Estimated by a model fitted to DFT

Compound & Theory & Work per unit area to separate the interface into two free surfaces [J m⁻²] \\
\hline
film of Pd(111) (Fm-3m) on TmAu(110) (Pm-3m) & ML-r²SCAN+rVV10 & 3.95 \\